Approximate values: calculated results with some random noise added.

Based on approximate r²SCAN, the trap level Et − Ev (2+/3+) for the N–Ga complex (Nᵢ–Ga_Al) in w-aluminium nitride is estimated at about -0.1 eV.
We consider the Mg–F complex (Mg_Hf–F_O) in o-hafnium(IV) oxide (Pca2₁, orthorhombic), for which the approximate PBE0 trap level Et − Ev (3-/1-) is about 5.95 eV.
For the Si–S complex (Si_Ga–S_O) in β-gallium sesquioxide (C2/m, monoclinic) (remark: S_O–Si_Ga(+5) has rearranged away from the named sites; S_O–Si_Ga(+5) may not be converged; the host may rearrange around S_O–Si_Ga(+5)), approximate HSE06 gives the trap level Et − Ev (3+/5+) as 1.0 eV.
Turning to N on O's site next to a vacancy of O in Si2N2O (Cmc21), the approximate PBE0 trap level Et − Ev (1-/0) amounts to about 2.56 eV.
Property: trap level Et − Ev (2-/0); system: the F–Al complex (Fᵢ–Al_Zr) in monoclinic zirconium(IV) oxide (remark: Al_Zr–F_i(0) can rearrange into a lower defect; Al_Zr–F_i can rearrange into a lower defect); approximate HSE06 value: 1.9 eV.
The entry for Sc on the Al site (Sc_Al) in wurtzite aluminium nitride (remark: at or just beyond a band edge in HSE06) records the approximate r²SCAN trap level Et − Ev (1-/0) as 5.54 eV.
System: a Mo monovacancy (V_Mo) in 2H-moly disulfide; functional: approximate r²SCAN; trap level Et − Ev (1-/0): about -0.04 eV.
When Zn on Al's site next to Zr on Al's site in α-Al2O3 (R-3c) is treated with approximate PBE0, the trap level Et − Ev (1-/0) is about 6.81 eV.
Turning to O vacancy in α-quartz GeO2 (P3121) (remark: at or just beyond a band edge in HSE06), the approximate r²SCAN trap level Et − Ev (1-/0) amounts to 4.9 eV.
Based on approximate PBE0, the trap level Et − Ev (0/1+) for Hf on Zr's site next to Ta on Zr's site in monoclinic ZrO2 (P21/c) is estimated at 4.51 eV.
Estimated trap level Et − Ev (2-/1-) for the Al–Al complex (Al_Si–Al_Si) in sinoite (disilicon dinitride oxide) (approximate HSE06): 2.31 eV.
Turning to a Ga monovacancy (V_Ga) in wurtzite gallium mononitride (P6₃mc, hexagonal), the approximate HSE06 trap level Et − Ev (0/1+) amounts to 0.62 eV.
In this work, the trap level Et − Ev (1+/2+) for the vacancy–F complex (V_Si–F_O) in hafnium(IV) silicate (HfSiO₄) (I4₁/amd, tetragonal) (remark: the host may rearrange around F_O–v_Si(+2); a lower state of F_O–v_Si(+2) may be missing; F_O–v_Si(+1) can rearrange into a lower defect; the host may rearrange around F_O–v_Si(+1); F_O–v_Si can rearrange into a lower defect) at the approximate HSE06 level is about 1.07 eV.
The approximate HSE06 functional places the trap level Et − Ev (3-/1-) for La on Hf's site next to Si on Hf's site in HfZrO4 (Pc, an ordered alloy) (remark: La_Hf–Si_Hf(-1) can rearrange into a lower defect; some electrons of La_Hf–Si_Hf(-3) may be the host's own) at about 5.97 eV.
Density functional theory with approximate r²SCAN puts the trap level Et − Ev (1-/1+) for the vacancy–B complex (V_As–B_Ga) in zinc-blende gallium monoarsenide (F4̄3m, cubic) (remark: the host may rearrange around B_Ga–v_As(-1); B_Ga–v_As can rearrange into a lower defect) at about 0.72 eV.
